Properties predicted by machine learning for real and hypothetical materials.

* amorphous Mg0.82Al0.18O0.66N0.28: an ML model of a learned potential density 2.91 g/cm³
* C9H12F9OP in R3c: ML-r²SCAN+rVV10 electron effective mass 3.4 m_e
* La2MgTiO6 in R3: ML-DFT-HSE06 electronic permittivity 4.43
* In4 Ni3 Pd1 in P-6m2, (0001)-oriented surface: ML-r²SCAN+rVV10 work function 4.31 eV
* MoP2(010) (Cmc21)/LiF(100) (Fm-3m) interface: ML-r²SCAN+rVV10 with HSE06 band edges (remark: this method failed a lab check) electron barrier 5.58 eV
* Mn4Te3Se in P-6m2: ML-DFT-r2SCAN predicted band gap 0.60 eV
* 1L ZrSe2 in contact with W(110): ML-r²SCAN+rVV10 with HSE06 band edges (remark: this method failed a lab check) electron barrier 0.37 eV
* amorphous Ta2O5-TeO2-Sc2O3-WO3 (27.9 mol% TeO2, 12.3 mol% Sc2O3 and 8.2 mol% WO3, balance Ta2O5): ML-r²SCAN+rVV10 (remark: a learned potential made the glass) density 6.75 g/cm³
* B4 Cr2 V1 W3 in Amm2: ML-DFT-r2SCAN predicted band gap 0.00 eV
* Ca1 O1 Se1 Sn1 in Pnma: ML-r²SCAN and r²SCAN+rVV10 static dielectric constant 18.3
* F6 K2 Na1 Tm1 in I4/m: ML-DFT-r2SCAN electronic permittivity by r2SCAN 1.98
* NaAgRe2O8 in I-4: ML-DFT-r2SCAN electronic permittivity by r2SCAN 3.68
* Be2 Cu1 Hf1 S4 in I-42m, neutral vacancy on the Hf sublattice, Hf-rich: ML-r²SCAN+rVV10 formation energy 0.45 eV
* stack with a mixed oxide of tellurium (75%) and tantalum (25%) between amorphous SiO2 and amorphous HfO2: ML-DFT-r2SCAN (remark: a learned potential made the glass; this method failed a lab check; the HfO2 is largely crystalline) threshold shift -0.823 V
* Sr3In8 in P-3m1: ML-DFT-r2SCAN plasma frequency 3.42 eV
* Al3 O7 Sr1 Y1 in Cmm2: ML-DFT-r2SCAN (remark: without LO-TO splitting) highest zone-center phonon 930 cm-1